Surrogate-model predictions

With estimated HSE06, we obtain for the Mg_Hf-Na_i pair in monoclinic HfO2 a binding energy of the pair in charge state +1 of 0.57 eV.